Estimated by a model fitted to DFT

baddeleyite-type HfO2, Hf-on-O antisite next to a Nb dopant on a Hf site | estimated HSE (remark: shallow levels aren't counted) | (0/1+) defect level above the top of the valence band 3.92 eV